## NiScIr2 in P4/mmm
ML-r2SCAN results
imaginary dielectric function ε2 (interband only) at 3 eV: 17.0

## Sc5TiIn2 in Amm2
ML-r2SCAN results
DOS at the Fermi level: 0.486 per eV per atom

## Ba3Lu3RhO8 in R-3m
ML-r2SCAN shifted to the HSE06 gap results
α_direct at λ = 589 nm: 0.1 per μm

## Mn4Ir2InSi in P-4m2
ML-r2SCAN results
C44: 101.3 GPa

## Ga3Ba2In9 in Immm
ML-r2SCAN results
reflectivity at 550 nm: 71.2 %

## Al4Cu3Ag6Pd18Ru2 in P3m1
ML-r2SCAN results
Js: 0.023 T

## Ag4ZnAu5 in P-3
ML-r2SCAN results
product of electrical resistivity ρ and carrier mean free path λ: 10.8 ×10⁻¹⁶ Ω m²

## Ti2Pd9Ag in P4/mmm
ML-r2SCAN results
product of bulk resistivity and mean free path (ρ0λ) along the optimal axis: 12.8 ×10⁻¹⁶ Ω m²

## P30H40S2 in P-1
ML-r2SCAN+rVV10 results
energy separation to the next conduction band: 0.11 eV

## Pd5Au5In2 in C2/m
ML-r2SCAN results
imaginary dielectric function ε2 (interband only) at 1 eV: 25.1

## Y6P3TeS2 in C2/m
ML-r2SCAN+rVV10 results
reflectivity at 550 nm: 17.5 %

## melt-quenched amorphous Hf0.69Ge0.31O1.15N0.57
ML-r2SCAN+rVV10 results
remark: a learned potential made the glass
average bond length: 2.066 Å

## CoNbSe2 in P2_1/c
ML-r2SCAN+rVV10 results
remark: probably metallic, and in good metals electrons carry most of the heat
κL,min: 0.530 W/(m·K)

## alpha-RhBi4
ML-r2SCAN+rVV10 results
root-mean-square Fermi velocity: 5.43 ×10⁵ m/s

## Ca2LaAgS4 in P2/m
ML-r2SCAN shifted to the HSE06 gap results
energy at which direct absorption first reaches 1 per micrometre: 3.16 eV

## NiCu2SnS4 in P3_121
ML-r2SCAN results
E_bind of the hole polaron: 7.1 meV